Machine-learning estimates, not calculations

estimated r2SCAN+rVV10 gives Ga7Te10(01-12) on top of K2SnCl6(110) an interface separation energy of 0.31 J m⁻².
estimated r2SCAN+rVV10 gives Zr(0001) on an Al2SiO5(001) (andalusite type) substrate (remark: this method failed a lab check: a work of adhesion's change between two substrates) a work of interfacial separation per unit area of 2.02 J m⁻².
estimated r2SCAN+rVV10 predicts that FeNi3(111) on top of InAs(111)A (remark: this method failed a lab check: work of separation) has an interface separation energy of 2.33 J m⁻².
estimated r2SCAN+rVV10 predicts that Ti2GaC(0001) on top of Pt2Si3(0001) has an interface separation energy of 4.42 J m⁻².